Estimates, from a fitted model

For each compound: ML-estimated Poisson coefficient; ML-estimated characteristic Debye temperature [kelvin]; ML-estimated enthalpy of formation from the elements [eV/at.]; ML-estimated point of fusion [kelvin]
Nd4H9Se3N5 | 0.28 269 -1.01 1060
Ti3AlN | 0.26 548 -1.03 2110
La0.79Ho2.21NbO7 [C2221] | 0.26 431 -3.65 2300
ErCuB4 | 0.20 630 -0.51 2057
PrSnPd4 | 0.36 236 -0.77 1610
WTiV | 0.34 344 -0.07 2138
SePb2O5 | 0.31 203 -1.12 1157
Li2CoSiS4 | 0.31 355 -1.09 1300
Na5GeSe12 | 0.29 183 -0.63 689
NaLi2 | 0.35 239 -0.01 406
Tm4.81Ni2In1.19 | 0.30 211 -0.48 1250
SiC1.017B0.0142Ga0.0008 | 0.16 1091 -0.33 2698
TaC0.588B0.392 | 0.22 518 -0.73 3162
Sr0.92Ni4Sb5.73Ge6.27 | 0.26 308 -0.28 1046